ML-r²SCAN+rVV10 gives Al4SiC4 in P63mc an isotopically pure average lattice thermal conductivity at 300 K (r2SCAN, BTE) of 28.8 W m⁻¹ K⁻¹. ML-r²SCAN+rVV10 predicts that tetragonal ordered Na3FeTe2.25Se0.75 in I41/amd has an isotopically pure average lattice thermal conductivity at 300 K (r2SCAN, BTE) of 0.62 W m⁻¹ K⁻¹. ML-r²SCAN+rVV10 gives RbNa2AgBr4 in Cmcm (at 300 K) an isotopically pure lattice thermal conductivity of 0.49 W m⁻¹ K⁻¹. ML-r2SCAN meta-GGA gives cubic NaBrO3 (sodium bromate) in P213 (for T = 300 K) an isotopically pure lattice thermal conductivity of 1.24 W m⁻¹ K⁻¹. ML-r2SCAN meta-GGA gives rhombohedral Bi2 Ge3 Se6 in R-3m an isotopically pure average lattice thermal conductivity at 300 K (r2SCAN, BTE) of 1.13 W m⁻¹ K⁻¹. ML-r2SCAN meta-GGA gives SrMg2Se3 in P-3m1 (at 300 K) an isotopically pure lattice thermal conductivity of 2.83 W m⁻¹ K⁻¹. ML-r2SCAN meta-GGA predicts that monoclinic Mg2B2O5 (magnesium pyroborate) in P21/c (for T = 300 K) has an isotopically pure lattice thermal conductivity of 10.5 W m⁻¹ K⁻¹. ML-r²SCAN+rVV10 gives orthorhombic Ag1 Rb2 Sb1 Se4 in Fddd (for T = 300 K) an isotopically pure lattice thermal conductivity of 0.319 W m⁻¹ K⁻¹. ML-r2SCAN meta-GGA gives orthorhombic Ge1 Nd2 O5 in Pnma (for T = 300 K) an isotopically pure lattice thermal conductivity of 5.6 W m⁻¹ K⁻¹. ML-r2SCAN meta-GGA predicts that tetragonal Al2 As4 Ge1 Zn1 in I-42m (temperature: 300) has an isotopically pure average lattice thermal conductivity at 300 K (r2SCAN, BTE) of 32.0 W m⁻¹ K⁻¹. ML-r²SCAN+U gives triclinic Ca2 Hf1 Nb4 O16 Sn1 in P1 (for T = 300 K) an isotopically pure lattice thermal conductivity of 2.59 W m⁻¹ K⁻¹. ML-r2SCAN meta-GGA gives monoclinic O9 Sb4 Zn1 in P2/c an isotopically pure average lattice thermal conductivity at 300 K (r2SCAN, BTE) of 3.6 W m⁻¹ K⁻¹. ML-r²SCAN+rVV10 predicts that tetragonal Be1 Hg1 Se2 in P-4m2 has an isotopically pure average lattice thermal conductivity at 300 K (r2SCAN, BTE) of 2.49 W m⁻¹ K⁻¹. ML-r2SCAN meta-GGA gives triclinic Mg3 Ni4 O9 Zn2 in P-1 an isotopically pure average lattice thermal conductivity at 300 K (r2SCAN, BTE) of 14.9 W m⁻¹ K⁻¹. ML-r²SCAN+U predicts that Y2Ni2O5 in Pmc21 (at 300 K) has an isotopically pure lattice thermal conductivity of 5.6 W m⁻¹ K⁻¹. ML-r²SCAN+rVV10 predicts that tetragonal ordered CdTe0.25Se0.75 in P-4m2 (for T = 300 K) has an isotopically pure lattice thermal conductivity of 3.4 W m⁻¹ K⁻¹.